Machine-learning estimates for possibly hypothetical materials

At the ML-r2SCAN+rVV10 level, Ra4Li15Cu5Te32 (P-3m1, No. 164) shows a bulk elastic modulus of 32 GPa.
At the ML-r2SCAN+rVV10 level, ZrTi2Ge (P4_2/n, No. 86) shows a bulk elastic modulus of 126 GPa.
According to ML-r2SCAN+rVV10, C10H14P2O2S (P-1, No. 2) has a bulk elastic modulus of 11 GPa.
At the ML-r2SCAN+rVV10 level, RbNaCaHgSbAs (Pmc2_1, No. 26) shows a bulk elastic modulus of 30 GPa.
According to ML-r2SCAN meta-GGA, Sr3La3Mg11Ge11 (C2/m, No. 12) has a bulk elastic modulus of 55 GPa.
According to ML-r2SCAN meta-GGA, Ru3Ga2Ge (P-62m, No. 189) has a bulk elastic modulus of 205 GPa.
At the ML-r2SCAN meta-GGA level, Sr2Zn2GaPdW (C2/c, No. 15) shows a bulk elastic modulus of 56 GPa.
At the ML-r2SCAN meta-GGA level, Ni2Cu2Zn3 (C2/m, No. 12) shows a bulk elastic modulus of 151 GPa.